Surrogate-model predictions

1. monazite-structured LaPO4(010) with an Au(111) overlayer: surrogate r2SCAN+rVV10 (remark: this method failed a lab check: a work of adhesion's change between two substrates) separation work 0.53 J/m^2
2. cubic DyH2(111) on top of rhombohedral KNdS2(0001): surrogate r2SCAN+rVV10 (remark: this method failed a lab check: work of separation) ideal work of separation (W_sep) 0.17 J/m^2
3. tetragonal Ta2B(101) on top of perovskite CaSnO3(001): surrogate r2SCAN+rVV10 (remark: this method failed a lab check: work of separation) ideal work of separation (W_sep) 3.73 J/m^2
4. orthorhombic Na2PtO2(010) on top of tetragonal MnF2(101): surrogate r2SCAN+rVV10 ideal work of separation (W_sep) 0.96 J/m^2